Formula	Space group	Method	Cohesive energy (E_coh) [eV/atom]
iridium boride Ir₂B	Pmmn	ML-DFT (r2SCAN)	6.89